amorphous Si21Te35Sb44 by ML-r²SCAN+rVV10 (remark: a learned potential made the glass) => formation energy 0.1 eV/atom
amorphous Zn31Hf25As24Ta20 oxide by ML-r²SCAN+rVV10 (remark: a learned potential made the glass) => formation energy -2.5 eV/atom
a-Ni–Si (47 at.% Ni and 53 at.% Si) by ML-DFT (r2SCAN) (remark: a learned potential made the glass) => formation energy -0.2 eV/atom
amorphous Si42Co46H12 at 2.571 g/cm³ by ML-r²SCAN+rVV10 (remark: a learned potential made the glass) => formation energy 0.0 eV/atom